Calculated results with some random noise added

formula, space group, case, functional, charge-state transition level (−/2−) referenced to the VBM [eV]
HfO2, Pca21, Ti on Hf's site next to Y on Hf's site, approximate HSE, 3.49